* monolayer GaTe on Pb(110): ML-r2SCAN+rVV10 unrelaxed W_sep 0.32 J m⁻²